Machine-learning estimates, not calculations

When the B-terminated aluminium diboride-type scandium diboride (0001)/palladium (111) interface is calculated with surrogate r2SCAN+rVV10 (remark: this method has passed no lab check, and failed one on pairs that react), the work of separation is 4.68 J/m2.
When an orthorhombic zirconium disilicide (001)/tetragonal molybdenum dioxide (100) stack is calculated with surrogate r2SCAN+rVV10, the work of separation is 1.79 J/m2.
When a tetragonal platinum manganese (101)/tetragonal cobalt distannide (110) stack is calculated with surrogate r2SCAN+rVV10, the work of separation is 2.73 J/m2.
We ran surrogate r2SCAN+rVV10 on a tetragonal dimolybdenum boride (211)/tetragonal titanium hydride (101) stack and found that its work of separation is 3.59 J/m2.
We ran surrogate r2SCAN+rVV10 on F-43m ZnTe(111)B on F-43m CuI(111)B and found that its work of separation is 0.3 J/m2.
We ran surrogate r2SCAN+rVV10 on the anti-anatase-type dimolybdenum nitride (100)/sodium (110) interface (remark: this method has passed no lab check, and failed one on pairs that react) and found that its work of separation is 1.15 J/m2.
When a tetragonal indium (101)/hexagonal beryllium (10-10) stack is calculated with surrogate r2SCAN+rVV10, the work of separation is 1.55 J/m2.
When a tetragonal cobalt distannide (100)/orthorhombic platinum dioxide (010) stack is calculated with surrogate r2SCAN+rVV10 (remark: this method failed a lab check: work of separation), the work of separation is 3.01 J/m2.
We ran surrogate r2SCAN+rVV10 on a hexagonal rhenium (10-10)/orthorhombic YCuS2 (100) stack (remark: this method failed a lab check: work of separation) and found that its work of separation is 1.89 J/m2.
When I4/mmm TiH2(101) on R3m KNO3(11-20) is calculated with surrogate r2SCAN+rVV10 (remark: this method failed a lab check: work of separation), the work of separation is 0.87 J/m2.
When P63mc CdS(11-20) on R3m InSe(0001) is calculated with surrogate r2SCAN+rVV10, the work of separation is 0.23 J/m2.
We ran surrogate r2SCAN+rVV10 on P63/mmc TaS2(0001) on P-3m1 SrZn2P2(0001) (remark: this method failed a lab check: work of separation) and found that its work of separation is 0.55 J/m2.
We ran surrogate r2SCAN+rVV10 on Im-3m Ta(100) on Pm-3m VRh3(100) and found that its work of separation is 5.01 J/m2.
We ran surrogate r2SCAN+rVV10 on Ni(001) on HfC(001) (rock salt structure) (remark: this method has passed no lab check, and failed one on pairs that react) and found that its work of separation is 3.25 J/m2.
We ran surrogate r2SCAN+rVV10 on Pm-3m HfIr3(100) on I-42d ZnSiAs2(100) (remark: this method failed a lab check: work of separation) and found that its work of separation is 3.48 J/m2.
When an orthorhombic chrome carbide (100)/cubic Pd3Sn (100) stack is calculated with surrogate r2SCAN+rVV10, the work of separation is 4.14 J/m2.